Surrogate-model predictions

## 6H SiC(0001)A on top of B6P(0001) [R-3m]
estimated r²SCAN+rVV10 results
work of separation: 4.3 J/m²